{"compound": "ScMg₂Zn", "space_group": "No. 63", "method": "ML-r2SCAN meta-GGA", "intrinsic resistivity at 300 K [uOhm cm]": 25.3}
{"compound": "Nb₅Si₃(100) (I4/mcm) contact to LiRhO₂(10-14) (R-3m)", "method": "ML-r2SCAN+rVV10 with HSE06 band edges", "remark": "this method failed a lab check", "Schottky barrier height for electrons [eV]": 1.58}
{"compound": "Nb3Si", "space_group": "P63/mmc", "system": "(0001) surface", "method": "an ML model of the study of adsorption in HSE06 (starting from r2SCAN's structures)", "energy of sulfur adsorption with the Heyd–Scuseria–Ernzerhof (HSE06) functional [eV]": -3.30}
{"compound": "Ag₂HgGeS₄", "space_group": "No. 33", "system": "Hg_Ag, growth conditions most conducive to defect formation", "method": "ML-r2SCAN with HSE06 band edges", "remark": "further charges may be stable", "E_form (EF at midgap) [eV]": -0.04}
{"compound": "Hf₇ZrO₁₆", "space_group": "No. 216", "method": "ML-r2SCAN meta-GGA", "high-frequency dielectric constant": 4.85}
{"compound": "Cu3Au(111) on YPO4(100) (zircon structure)", "method": "ML-r2SCAN+rVV10", "remark": "this method failed a lab check", "work of separation [J m-2]": 0.71}
{"compound": "amorphous Ni₀.₈₃B₀.₁₁La₀.₀₆", "method": "ML-r2SCAN meta-GGA", "remark": "a learned potential made the glass", "density (d) [g/cc]": 8.46}
{"compound": "In2S3", "space_group": "R-3c", "system": "interstitial H", "method": "ML-r2SCAN with HSE06 band edges", "remark": "further charges may be stable", "charge-state transition level (0/+1) referenced to the VBM [eV]": 1.40}
{"compound": "NpSn", "space_group": "Cmcm", "system": "Np and Sn on each other's sites, charge: 0", "method": "ML-r2SCAN meta-GGA", "total energy change on exchanging the positions of two nearby atoms [eV]": 2.65}
{"compound": "Rb₂Ba₂NaTlO₁₅", "space_group": "No. 4", "method": "ML-r2SCAN meta-GGA", "E_form [eV atom⁻¹]": -1.07}
{"compound": "V₆PtGe", "space_group": "No. 200", "method": "ML-DFT (PBEsol)", "predicted energy band gap [eV]": 0.00}
{"compound": "Ni(001) on a Ti-ended 211 MAX-structured Ti₂SnC(0001) substrate", "method": "ML-r2SCAN+rVV10", "remark": "this method failed a lab check", "work of separation [J m-2]": 5.44}
{"compound": "NaSbS₂", "space_group": "No. 15", "system": "Mg_Na", "method": "ML-r2SCAN with HSE06 band edges", "remark": "further charges may be stable", "charge-state transition level (0/+1) referenced to the VBM [eV]": 1.42}
{"compound": "Na2Mo3Te4", "space_group": "P-1", "method": "ML-G0W0 with spin-orbit coupling", "predicted energy band gap [eV]": 1.22}
{"compound": "MnGe2Se4", "space_group": "Ama2", "method": "ML-r2SCAN+rVV10", "remark": "without LO-TO splitting", "highest Γ-point phonon frequency [1/cm]": 267}
{"compound": "Fr15Rb5Tl4I24", "space_group": "P-3c1", "method": "ML-r2SCAN+rVV10", "effective mass (holes) [m_0]": 5.1}
{"compound": "Sr13Pd2", "space_group": "R-3m", "system": "(10-11) surface", "method": "ML-RPBE", "E_ads(N) from RPBE [eV]": -0.82}
{"compound": "Fe₃SeSi₄", "space_group": "No. 146", "method": "ML-DFT (PBEsol)", "bulk modulus K [GPa]": 194}
{"compound": "NiGeO₃", "space_group": "No. 2", "system": "(001)-oriented surface", "method": "ML-r2SCAN+U+rVV10", "valence band maximum below the vacuum level [eV]": 6.84}
{"compound": "Pb(001) on a MnP-structured PtSi(111) substrate", "method": "ML-r2SCAN+rVV10", "remark": "this method failed a lab check", "work of separation [J m-2]": 1.40}
{"compound": "junction between GaAs₀.₅Sb₀.₅ and AlAs₀.₁₂₅Sb₀.₈₇₅ on a (001) AlAs₀.₈₇₅Sb₀.₁₂₅ substrate", "method": "ML-HSE06 + SOC", "remark": "this method failed a lab check", "Ec(AlAs₀.₁₂₅Sb₀.₈₇₅) - Ec(GaAs₀.₅Sb₀.₅) [eV]": -0.03}
{"compound": "YOF", "space_group": "No. 129", "method": "ML-PBEsol+U", "static dielectric constant": 15.2}
{"compound": "Bi", "space_group": "R-3m", "system": "dilute Mn solute", "method": "ML-r2SCAN+rVV10", "enthalpy of solution from the pure element [eV]": 1.04}
{"compound": "Li₂Ta₄O₁₁", "space_group": "No. 167", "method": "ML-r2SCAN meta-GGA", "effective mass (holes) [m_0]": 3.07}